NaBiS2 (R-3m)
functional: ML-DFT-r2SCAN
stabilisation energy of the electron polaron: 42 meV

SmOCl (samarium oxide chloride) (R3)
functional: ML-r2SCAN+rVV10 and r2SCAN
stabilisation energy of the electron polaron: 156 meV

RbAlF4 (rubidium tetrafluoroaluminate) (P4/mbm)
functional: ML-DFT-r2SCAN
stabilisation energy of the electron polaron: 215 meV

Y2NiTiO6 (P21/c)
functional: ML-DFT-r2SCAN
stabilisation energy of the electron polaron: 290 meV

Ag3NO4 (C2/c)
functional: ML-DFT-r2SCAN
stabilisation energy of the electron polaron: 61 meV

ZrTa(VO4)3 (R3c)
functional: ML-DFT-r2SCAN
stabilisation energy of the electron polaron: 258 meV

monazite terbium(III) phosphate
functional: ML-DFT-r2SCAN
stabilisation energy of the electron polaron: 254 meV

Sr4CaTe5 (R-3m)
functional: ML-r2SCAN+rVV10 and r2SCAN
stabilisation energy of the electron polaron: 30 meV

ZrSnO3 (P21/m)
functional: ML-r2SCAN+rVV10 and r2SCAN
stabilisation energy of the electron polaron: 148 meV

BaZnFeSbO6 (P-1)
functional: ML-DFT-r2SCAN
stabilisation energy of the electron polaron: 227 meV

Ga2B2Sb2O9 (Pbam)
functional: ML-DFT-r2SCAN
stabilisation energy of the electron polaron: 164 meV

Na2CrSe4 (I-42m)
functional: ML-r2SCAN+rVV10 and r2SCAN
stabilisation energy of the electron polaron: 29 meV

SrY2TiO6 (P21/c)
functional: ML-DFT-r2SCAN
stabilisation energy of the electron polaron: 341 meV

Ca2MgC6O6N6 (R-3)
functional: ML-DFT-r2SCAN
stabilisation energy of the electron polaron: 294 meV

RbTiIO6 (P312)
functional: ML-DFT-r2SCAN
stabilisation energy of the electron polaron: 196 meV

BaYAl3Bi2O10 (R3)
functional: ML-DFT-r2SCAN
stabilisation energy of the electron polaron: 171 meV

HoInS3 (P21/m)
functional: ML-r2SCAN+rVV10 and r2SCAN
stabilisation energy of the electron polaron: 61 meV

Sr3N2 (tristrontium dinitride) (Ia-3)
functional: ML-DFT-r2SCAN
stabilisation energy of the electron polaron: 47 meV

Mg2UTeO8 (Pm)
functional: ML-DFT-r2SCAN
stabilisation energy of the electron polaron: 338 meV

AlBr2 (Pnna)
functional: ML-r2SCAN+rVV10 and r2SCAN
stabilisation energy of the electron polaron: 68 meV

Sr(OH)2 (strontium dihydroxide) (P-3m1)
functional: ML-r2SCAN+rVV10 and r2SCAN
stabilisation energy of the electron polaron: 164 meV

Co2(BO3)(OH) (P21)
functional: ML-DFT-r2SCAN
stabilisation energy of the electron polaron: 217 meV

TiPtSn (F-43m)
functional: ML-DFT-r2SCAN
stabilisation energy of the electron polaron: 7 meV

SmNbSO3 (P6422)
functional: ML-DFT-r2SCAN
stabilisation energy of the electron polaron: 152 meV

RbLiMg2O3 (P42/mnm)
functional: ML-DFT-r2SCAN
stabilisation energy of the electron polaron: 136 meV

Ba2Y3Cl2O4F3 (P3m1)
functional: ML-r2SCAN+rVV10 and r2SCAN
stabilisation energy of the electron polaron: 196 meV

CdGa2Se2S2 (C2)
functional: ML-DFT-r2SCAN
stabilisation energy of the electron polaron: 18 meV

Ni2ClAlF6 (C2/m)
functional: ML-DFT-r2SCAN
stabilisation energy of the electron polaron: 309 meV

AlOF (Pmmn)
functional: ML-DFT-r2SCAN
stabilisation energy of the electron polaron: 198 meV

CH3N5OZn (Pbcm)
functional: ML-r2SCAN+rVV10 and r2SCAN
stabilisation energy of the electron polaron: 198 meV

MgCd4Se5 (R3m)
functional: ML-r2SCAN+rVV10 and r2SCAN
stabilisation energy of the electron polaron: 13 meV

CsTmSiSe4 (P213)
functional: ML-r2SCAN+rVV10 and r2SCAN
stabilisation energy of the electron polaron: 65 meV